Output of a DFT surrogate for real and hypothetical materials (not first-principles results)

Q: What does ML-HSE06 hybrid DFT give for Rb3Sr2UO6 (space group P2)?
A: The predicted VBM–CBM gap is 3.61 eV.